Machine-learning estimates, not calculations

ML-estimated HSE06 gives Te substituting for Ge and In on the Ge sublattice side by side in diamond-cubic Ge a binding energy (Fermi level at the conduction band's bottom) of 0.89 eV.
ML-predicted HSE06 gives a nearest-neighbor pair of a Li interstitial and S in place of one O atom in bixbyite In2O3 a neutral binding energy of 0.06 eV.